Surrogate-model predictions

ML-predicted r²SCAN+rVV10 predicts that P21/m HfSe3(001) on Pmc21 AlInN2(100) [wurtzite (11-20)] has a separation work of 0.5 J/m2.

ML-predicted r²SCAN+rVV10 gives a hexagonal MnSb(101̄0)/hexagonal Ru(101̄0) junction a separation work of 3.3 J/m2.